Approximate values from a learned model for real and hypothetical materials (not simulated directly):

Ir(001) on SrMoO4(001) (scheelite structure) by ML-r2SCAN+rVV10 with HSE06 band edges => n-type SBH 1.40 eV
Nb(110) on PbWO4(001) (scheelite type) by ML-r2SCAN+rVV10 with HSE06 band edges => n-type SBH 1.23 eV
Ru(0001) on MgWO4(−111) (wolframite type) by ML-r2SCAN+rVV10 with HSE06 band edges => n-type SBH 1.04 eV
NiAl(110) on BaWO4(001) (scheelite type) by ML-r2SCAN+rVV10 with HSE06 band edges => n-type SBH 1.81 eV
Ir(001) on Ta3N5(110) (pseudobrookite type) by ML-r2SCAN+rVV10 with HSE06 band edges => n-type SBH 0.77 eV
CuPd(110) on LaGaO3(120) (orthorhombic perovskite type) by ML-r2SCAN+rVV10 with HSE06 band edges => n-type SBH 2.79 eV
W(110) on LaGaO3(120) (orthorhombic perovskite type) by ML-r2SCAN+rVV10 with HSE06 band edges => n-type SBH 1.99 eV
Sn(100) on ZrO2(100) (polar orthorhombic hafnia structure) by ML-r2SCAN+rVV10 with HSE06 band edges => n-type SBH 1.31 eV